Surrogate-model predictions

3C-SiC, Hf_Si + V_Si complex carrying total charge -2 by estimated r2SCAN → migration enthalpy 3.88 eV
monoclinic HfO2, rhenium replacing a hafnium atom beside lanthanum substituting for hafnium by ML-HSE06 → complex binding energy, La_Hf(-1) + Re_Hf(-2) → La_Hf–Re_Hf(-3) -0.09 eV